Formula & Symmetry & Theory & Result \\
\hline
RhPt$_8$Co$_2$ & #12 & ML-r2SCAN & elastic modulus c$_{66}$ 118 GPa \\
FeAlGe2 & Cmce & ML-r2SCAN & V/N 15 Å³ per atom \\